Rough figures, taken from calculations and perturbed at random.

Density functional theory with approximate DFT (r2SCAN) puts the (+1/0) donor level above the valence band for V$_\text{Si}$-H$_\text{i}$ in zircon-type ZrSiO$_{4}$ (remark: the host may rearrange around v_Si–H_i(+1); the host may rearrange around v_Si–H_i(0)) at 1.46 eV.
According to approximate DFT (r2SCAN), the minimum energy found with respect to the nearest pair for charge +2 and defect–defect distance 3.61 Å for F$_\text{O}$-Sb$_\text{Sn}$ in tetragonal rutile tin dioxide equals -0.19 eV.
As for La$_\text{Zr}$-N$_\text{O}$ in zircon-type ZrSiO$_{4}$ (remark: La_Zr–N_O(+3) may not be converged; the host may rearrange around La_Zr–N_O(+3)), the (+3/+1) transition level below the conduction band with approximate hybrid DFT (HSE06) comes out at 5.15 eV.
The approximate hybrid DFT (HSE06) result for the (0/-2) transition level above the valence band of Ga on Sn's site next to Na on Sn's site in alpha-SnO (P4/nmm) is about 0.59 eV.
